# Surrogate-model predictions for materials that may not exist

ML-r²SCAN with HSE06's shift run on amorphous B₃₄.₈Mg₁₀.₄O₃₉.₅N₁₅.₄ (remark: a learned potential made the glass; this method failed a lab check) finished: estimated Tauc gap = 5.53 eV
ML-r²SCAN with HSE06's shift run on amorphous zirconium-tellurium-selenium (11 at.% Zr, 11 at.% Te and 78 at.% Se) (remark: a learned potential made the glass; this method failed a lab check) finished: estimated Tauc gap = 1.18 eV
ML-r²SCAN with HSE06's shift run on amorphous Si-K-B-O (cation ratio Si:K:B = 57:26:17) (remark: a learned potential made the glass; this method failed a lab check) finished: estimated Tauc gap = 6.53 eV
ML-r²SCAN with HSE06's shift run on amorphous Zr63Al30Si7 oxide (remark: a learned potential made the glass; this method failed a lab check) finished: estimated Tauc gap = 5.30 eV
ML-r²SCAN with HSE06's shift run on amorphous germanium-antimony-selenium (21 at.% Ge, 12 at.% Sb and 67 at.% Se) (remark: a learned potential made the glass; this method failed a lab check) finished: estimated Tauc gap = 1.63 eV
ML-r²SCAN with HSE06's shift run on amorphous Ca73Y18Hf9 oxide (remark: a learned potential made the glass; this method failed a lab check) finished: estimated Tauc gap = 4.74 eV
ML-r²SCAN with HSE06's shift run on amorphous Nb-Si-Ta-O (cation ratio Nb:Si:Ta = 62:33:5) (remark: a learned potential made the glass; this method failed a lab check) finished: estimated Tauc gap = 4.39 eV
ML-r²SCAN with HSE06's shift run on amorphous germanium-tellurium-selenium (41 at.% Ge, 41 at.% Te and 18 at.% Se) (remark: a learned potential made the glass; this method failed a lab check) finished: estimated Tauc gap = 0.55 eV
ML-r²SCAN with HSE06's shift run on amorphous Al-La-Hf-O (cation ratio Al:La:Hf = 66:29:5) (remark: a learned potential made the glass; this method failed a lab check) finished: estimated Tauc gap = 6.00 eV
ML-r²SCAN with HSE06's shift run on amorphous selenium-sulfur (34 at.% Se and 66 at.% S) (remark: a learned potential made the glass; this method failed a lab check) finished: estimated Tauc gap = 2.04 eV
ML-r²SCAN with HSE06's shift run on amorphous Hf₃₀.₅Mg₇.₈Al₂.₉O₃₀N₂₈.₈ (remark: a learned potential made the glass; this method failed a lab check) finished: estimated Tauc gap = 3.37 eV
ML-r²SCAN with HSE06's shift run on amorphous Si-Al-Hf-O (cation ratio Si:Al:Hf = 50:38:12) (remark: a learned potential made the glass; this method failed a lab check) finished: estimated Tauc gap = 6.26 eV